Machine-learning estimates, not calculations

Calculations on P-3m1 La2O3(0001) grown on I4_1/amd TiO2(101) with ML-estimated r2SCAN+rVV10 yield an ideal work of separation of 1.49 J/m^2.
With ML-estimated r2SCAN+rVV10, we obtain for Fm-3m Ag(111) grown on Pnma IrGe(001) an ideal work of separation of 2.05 J/m^2.
With ML-estimated r2SCAN+rVV10, we obtain for R-3 MnTiO3(01-12) grown on Cmcm Ta3N5(110) an ideal work of separation of 1.66 J/m^2.
Calculations on Cmcm HfSi2(021) grown on P-3m1 CaCd2Sb2(0001) with ML-estimated r2SCAN+rVV10 (remark: this method failed a lab check: work of separation) yield an ideal work of separation of 0.98 J/m^2.
Calculations on I4/mmm Sr3Ti2O7(001) on R-3m NaRhO2(10-14) with ML-estimated r2SCAN+rVV10 yield an ideal work of separation of 1 J/m^2.
With ML-estimated r2SCAN+rVV10, we obtain for Pm-3m TmAu(100) on I4/mcm CuAl2(211) an ideal work of separation of 2.82 J/m^2.
With ML-estimated r2SCAN+rVV10, we obtain for Al(111) bonded to Ta2O5(100) (remark: this method failed a lab check: a work of adhesion's change between two substrates) an ideal work of separation of 0.97 J/m^2.
Calculations on Be(0001) on MoB(110) (α-MoB structure) with ML-estimated r2SCAN+rVV10 (remark: this method has passed no lab check, and failed one on pairs that react) yield an ideal work of separation of 3.33 J/m^2.
With ML-estimated r2SCAN+rVV10, we obtain for Cmce CoGe2(201) on C2/c Ba2ZnO3(001) (remark: this method failed a lab check: work of separation) an ideal work of separation of 1.07 J/m^2.
Calculations on Fd-3m ZrMo2(110) grown on Fd-3m MgSc2S4(110) with ML-estimated r2SCAN+rVV10 (remark: this method failed a lab check: work of separation) yield an ideal work of separation of 2.43 J/m^2.
Calculations on Pm-3m LuMg(111) grown on Fd-3m NdPt2(111) with ML-estimated r2SCAN+rVV10 yield an ideal work of separation of 3.82 J/m^2.
Calculations on Pmmn Ag3Sn(001) grown on R-3m Bi4Se3(0001) with ML-estimated r2SCAN+rVV10 yield an ideal work of separation of 0.62 J/m^2.
Calculations on P-3m1 Zr5Te6(11-20) on P-3m1 Ni2In3(01-11) with ML-estimated r2SCAN+rVV10 yield an ideal work of separation of 1.58 J/m^2.
With ML-estimated r2SCAN+rVV10, we obtain for Im-3m Nb(110) grown on Cmcm ZrSi(010) an ideal work of separation of 4.4 J/m^2.
With ML-estimated r2SCAN+rVV10, we obtain for P-42_1c Pd4Se(001) grown on P6_3mc GaN(10-10) (remark: this method failed a lab check: work of separation) an ideal work of separation of 2.33 J/m^2.
With ML-estimated r2SCAN+rVV10, we obtain for Pm-3m SmRh(100) grown on Immm V3B4(001) an ideal work of separation of 4.76 J/m^2.
Calculations on R-3c LaCuO3(10-14) grown on Pbam Ru5Si3(010) with ML-estimated r2SCAN+rVV10 yield an ideal work of separation of 3.47 J/m^2.
With ML-estimated r2SCAN+rVV10, we obtain for I4/mmm In(110) on Pnma Cs2S(100) (remark: this method failed a lab check: work of separation) an ideal work of separation of 0.35 J/m^2.
With ML-estimated r2SCAN+rVV10, we obtain for P42/mnm SnO2(110) on C2/m Sc2Si2O7(110) an ideal work of separation of 0.93 J/m^2.
Calculations on F-43m CdSe(111)A grown on R-3m TlSbTe2(0001) with ML-estimated r2SCAN+rVV10 yield an ideal work of separation of 0.35 J/m^2.
Calculations on Ccce AuSn4(010) grown on P4/nmm ThOTe(001) with ML-estimated r2SCAN+rVV10 (remark: this method failed a lab check: work of separation) yield an ideal work of separation of 0.35 J/m^2.
With ML-estimated r2SCAN+rVV10, we obtain for Fm-3m Al(110) grown on P6_3/mmc CaIn2P2(10-10) (remark: this method failed a lab check: work of separation) an ideal work of separation of 0.74 J/m^2.
Calculations on Pm-3m YB6(111) grown on Pm-3m PrB6(111) with ML-estimated r2SCAN+rVV10 yield an ideal work of separation of 2.22 J/m^2.
Calculations on Fd-3m YIr2(111) grown on C2/c SrAl4O7(100) with ML-estimated r2SCAN+rVV10 (remark: this method failed a lab check: work of separation) yield an ideal work of separation of 1.76 J/m^2.
Calculations on P-3m1 CaMg2As2(10-11) on R-3m RbDyO2(10-14) with ML-estimated r2SCAN+rVV10 yield an ideal work of separation of 0.78 J/m^2.
Calculations on P6_3/mmc PdTe(10-10) grown on F-43m InAs(100) with ML-estimated r2SCAN+rVV10 (remark: this method failed a lab check: work of separation) yield an ideal work of separation of 0.68 J/m^2.
Calculations on Pm-3m ScAl3(100) grown on Pnnm CaCl2(010) with ML-estimated r2SCAN+rVV10 (remark: this method failed a lab check: work of separation) yield an ideal work of separation of 0.66 J/m^2.
With ML-estimated r2SCAN+rVV10, we obtain for Pm-3m TbZn(100) on Fm-3m SrSe(100) (remark: this method failed a lab check: work of separation) an ideal work of separation of 0.82 J/m^2.
Calculations on P63/mmc Zr(10-11) on P-3m1 HfS2(0001) with ML-estimated r2SCAN+rVV10 (remark: this method failed a lab check: work of separation) yield an ideal work of separation of 2.35 J/m^2.
With ML-estimated r2SCAN+rVV10, we obtain for Pnma IrGe(011) on R3m InSe(0001) (remark: this method failed a lab check: work of separation) an ideal work of separation of 0.48 J/m^2.
With ML-estimated r2SCAN+rVV10, we obtain for Fd-3m Mg2GeO4(111) grown on R3m ZrCl2(0001) an ideal work of separation of 0.3 J/m^2.
With ML-estimated r2SCAN+rVV10, we obtain for Pm-3m TiTc(110) grown on R-3m RbPrSe2(10-14) (remark: this method failed a lab check: work of separation) an ideal work of separation of 1.58 J/m^2.